Hf₃Co₂Ga₄ (No. 12) was studied in ML-DFT-r2SCAN, where its absorption cross section per particle volume (C_abs/V) for a small sphere immersed in water, 400 to 700 nm equals 12.8 μm²/μm³.
Within ML-DFT-r2SCAN, Ca7AlV4ClO18 (Cc) is found to have an average speed of sound of 3.91 km s⁻¹.
Within ML-r²SCAN+rVV10 with HSE06 band edges, the TaB₂(101̄1) [P6/mmm]/AlInP₂(100) [P4̄m2] [zincblende (110)] contact (remark: this method failed a lab check) is found to have a hole Schottky barrier of 1.37 eV.
Within ML-r²SCAN+rVV10 shifted to the HSE06 gap, K₅TiS₅ (No. 12) is found to have a Δn (long-wavelength limit) of 0.119.
Within ML-DFT-r2SCAN, Ti₃LuS₃ (No. 214) is found to have an absorption cross section per particle volume (C_abs/V) for a small sphere immersed in water, 400 to 700 nm of 23.7 μm²/μm³.
Within ML-DFT-r2SCAN, Ta₃Co₂₀B₆ (No. 109) is found to have a C11 of 405 GPa.
Within ML-DFT-r2SCAN, Ca₁₂Ti₉Zn₉Fe₁₂Ag (No. 204) is found to have a lowest principal unscreened plasma frequency of 1.39 eV.
K3Fe(PO4)2 (R3m) was studied in ML-r²SCAN+U, where its vibrational free energy at 50 K equals 76.3 meV per atom.
Within ML-DFT-r2SCAN, TiNb₁₅In₅SnRu₁₈ (No. 139) is found to have a maximum Drude plasma frequency of 2.98 eV.
Y₂C(0001) [R3̄m] on TiP₂S₆(110) [Fdd2] was studied in ML-r²SCAN+rVV10, where its shortest nearest-neighbour distance across the interface equals 2.58 Å.
Within ML-r²SCAN+U, Mo(PO₄)F (No. 15) (evaluated at temperature T = 300 K) is found to have a median mean free path of heat-carrying phonons of 16.6 nm.
Within ML-r²SCAN+rVV10, MnGa(001) [P4/mmm] on SiGe(110) [F4̄3m] is found to have an interface dipole barrier of -0.85 eV.
Within ML-DFT-r2SCAN, CsMgFeH7 (C2) is found to have a cohesive energy (E_coh) of 2.51 eV/atom.
the In₀.₂₅Ga₀.₇₅As₀.₁₈₇₅P₀.₈₁₂₅/In₀.₄₃₇₅Ga₀.₅₆₂₅As₀.₃₁₂₅P₀.₆₈₇₅ heterojunction on a (001) GaAs substrate was studied in ML-HSE06+SOC, where its predicted band gap of the second layer equals 1.58 eV.
Within ML-r²SCAN shifted to the HSE06 gap, Zn2RhTaO6 (P-1) is found to have a Δn (long-wavelength limit) of 0.064.
Within ML-DFT-r2SCAN, Cs₂Mo₃O₉(SeO₃) (No. 173) is found to have a basal-plane hole effective mass of 9.4 m0.